Properties predicted by machine learning for known or invented materials (not simulated directly):

Within ML-HSE06 hybrid DFT, LaI<sub>2</sub>Cl [P2<sub>1</sub>/m] is found to have an estimated direct gap E<sub>g</sub>^dir of 3.6 eV. Ga<sub>4</sub>Sb<sub>3</sub>As [P-43m] was studied in ML-r2SCAN and r2SCAN+rVV10, where its frequency of the highest polar LO mode equals 247 cm-1.